Machine-learning estimates, not calculations

compound, method, work of interfacial separation [J/m2]
Pm-3m LaMg(100) on Fm-3m Al(100), ML-r2SCAN+rVV10, 2.2